ML-r²SCAN gives the (0001) SrAl₂Sb₂O₇ surface (R32, No. 155) (from the bulk band edges) an ionization potential of 5.04 eV.

ML-r²SCAN+rVV10 with HSE06 band edges predicts that monolayer HfSe2 on TiC(100) (remark: this method failed a lab check) has an electron barrier of 0.24 eV.

ML-HSE predicts that melt-quenched amorphous Y₂₀.₂Al₁₂.₈Si₅.₈O₆₁.₂ (remark: a learned potential made the glass) has an estimated gap with tail states of 5.33 eV.

ML-r²SCAN+rVV10 gives melt-quenched amorphous arsenic-antimony-selenium (5 at.% As, 34 at.% Sb and 61 at.% Se) (remark: a learned potential made the glass) a formation energy of -0.16 eV/atom.